Compound; Symmetry; Method; Remark; Result
ZrTiCuAu; P4mm; ML-DFT (r2SCAN); -; ħω_p 4.0 eV
YCa3Zn; P21/m; ML-DFT (r2SCAN); -; enthalpy of formation -0.1 eV per atom
interface of AlAs0.0625P0.9375 with AlAs0.375Sb0.625 on In0.41Al0.59As(110); -; ML-HSE06 with spin–orbit coupling; this method failed a lab check; band offset VBM(AlAs0.0625P0.9375) − VBM(AlAs0.375Sb0.625) -0.9 eV
melt-quenched amorphous Si0.4Al0.33Zn0.17Ta0.1Ox; -; ML-r2SCAN+rVV10; a learned potential made the glass; density 3.6 g cm⁻³